According to ML-r²SCAN+rVV10, monolayer molybdenum ditelluride contacted by PdBi2 has a Wad (unrelaxed) of 0.35 J/m².
At the ML-r2SCAN level, V2Ti2GaSe8 (space group Imm2) shows a mh of 4.1 m_0.
At the ML-r²SCAN with HSE06 band edges level, 4H-SiC(0001) covered by RuSb (remark: this method failed a lab check) shows a Schottky barrier height for electrons of 1.03 eV.
According to ML-PBEsol, La3Sb2S (space group Immm) has a bulk resistivity at room temperature of 26.0 μΩ·cm.